Estimates only: a machine-learned model predicted what each named method would give, and no value below is a calculation or measurement. Some random noise has been added.

Within the surrogate r2SCAN approximation, the film-substrate work of separation (including relaxation, with the impurity remaining on the surface where it is more stable) for the Nb (110)/HfN (110) boundary decorated with 7.5 atoms/nm² of C (remark: not checked against measurements) takes the value 2.9 J m-2.
Within surrogate r2SCAN+rVV10, the separation energy per unit area (after relaxation, impurity kept on the side that minimizes the energy) for Ga (010) bonded to MgF<sub>2</sub> (110) with a sheet density of 1.1e15 Cl atoms per cm² in between (remark: this method failed a lab check: a work of adhesion's change between two substrates) comes to about 0.3 J m-2.
In the case of Ag (111) in contact with CaMoO<sub>4</sub> (112) across an interface containing S at an areal density of 12.1 nm^-2 (remark: this method failed a lab check: a work of adhesion's change between two substrates), the relaxed separation work from surrogate r2SCAN+rVV10 is 0.2 J m-2.
Q: What is the surrogate r2SCAN+rVV10 relaxed separation work for the Co (0001)/WO<sub>3</sub> (001) interface after the addition of 5.5 B atoms per square nanometre (remark: this method failed a lab check: a work of adhesion's change between two substrates)? A: 1.1 J m-2.
For the work of adhesion (energy per area to part the interface into relaxed surfaces, leaving the impurity where the energy is lower) of a film of Sn (100) on C49-structured TiSi<sub>2</sub> (010) with S at a dose of 1.2e15 cm^-2 at the interface (remark: not checked against measurements), surrogate r2SCAN yields 0.3 J m-2.
Evaluating the separation energy per unit area (after relaxation, impurity kept on the side that minimizes the energy) for Pd (111)/baddeleyite-structured ZrO<sub>2</sub> (111) with N at a coverage of 1/3 ML between film and substrate (remark: not checked against measurements) with surrogate r2SCAN gives 0.4 J m-2.
With surrogate r2SCAN+rVV10, the interfacial work of separation for the Ag (111)-on-B-terminated TiB<sub>2</sub> (0001) interface carrying S at a coverage of 0.86 ML (remark: this method has passed no lab check, and failed one on pairs that react) is about 0.8 J m-2.
In surrogate r2SCAN+rVV10, the film-substrate work of separation (including relaxation, with the impurity remaining on the surface where it is more stable) associated with W-terminated WC (0001) coated with Sn (100), with F at a dose of 2.3e14 cm^-2 at the boundary (remark: this method has passed no lab check, and failed one on pairs that react) is about 2.2 J m-2.
In this work, the relaxed work of separation (cost per unit area of detaching the film, with the impurity on the more favourable face) for an overlayer of Ru (0001) on MoO<sub>2</sub> (100) with N at a dose of 8.5e14 cm^-2 at the buried interface (remark: not checked against measurements) at the surrogate r2SCAN level is about 1.3 J m-2.
Evaluating the film-substrate work of separation (including relaxation, with the impurity remaining on the surface where it is more stable) for an interface holding a sheet density of 1.0e15 S atoms per cm² between Rh (111) and rutile-structured TiO<sub>2</sub> (101) (remark: this method failed a lab check: a work of adhesion's change between two substrates) with surrogate r2SCAN+rVV10 gives 0.48 J m-2.
